Q: What does ML-r2SCAN+rVV10 with HSE06 band edges give for a Mo2C(101) contact to rhombohedral Al2O3(0001) (remark: this method failed a lab check)?
A: The Schottky barrier to the conduction band is 4.16 eV.

Q: What does ML-r2SCAN+rVV10 with HSE06 band edges give for a Nb3Ge(111) contact to CaHBr(001) (remark: this method failed a lab check)?
A: The Schottky barrier to the conduction band is 0.86 eV.